Machine-learning estimates, not calculations

| compound | method | remark | result |
|---|---|---|---|
| R-3m PtCoO2(01-12) on P63/mmc V2GaC(0001) | ML-predicted r²SCAN+rVV10 | - | work of separation per unit area 4.68 J m⁻² |
| film of cubic LaNi2 (100) on tetragonal LiOH (001) | ML-predicted r²SCAN+rVV10 | this method failed a lab check: work of separation | work of separation per unit area 0.83 J m⁻² |
| C2/m CuAl(001) on Fm-3m Ni(111) | ML-predicted r²SCAN+rVV10 | - | work of separation per unit area 3.82 J m⁻² |
| film of cubic LaSn3 (110) on fcc Al (100) | ML-predicted r²SCAN+rVV10 | - | work of separation per unit area 1.34 J m⁻² |
| Ag (001) on a Pb-ended PbTiO3 (100) substrate | ML-predicted r²SCAN+rVV10 | this method failed a lab check: a work of adhesion's change between two substrates | interface separation energy 0.69 J m⁻² |
| film of tetragonal Ti5Si4 (001) on B2 TiTc (100) | ML-predicted r²SCAN+rVV10 | - | work of separation per unit area 5.67 J m⁻² |
| film of bcc Mo (110) on rhombohedral In6WO12 (12-3-1) | ML-predicted r²SCAN+rVV10 | this method failed a lab check: work of separation | work of separation per unit area 2.88 J m⁻² |
| Fm-3m NaI(100) on F-43m BN(100) | ML-predicted r²SCAN+rVV10 | - | work of separation per unit area 0.35 J m⁻² |